Machine-learning estimates, not calculations

alpha-quartz SiO2 in P3221, single P atom replacing Si and Na on the Si sublattice on neighbouring sites by ML-HSE06 (remark: shallow levels aren't counted) -> position of the -1/-2 level above the VBM 3.31 eV